Formula  Functional  Remark  Valence band discontinuity ΔE_v (positive if higher in the first layer) [eV]
junction between In0.1875Al0.125Ga0.6875N and In0.0625Al0.25Ga0.6875N on Al0.1875Ga0.8125N(0001)  ML-HSE06 with spin–orbit coupling  this method failed a lab check  0.24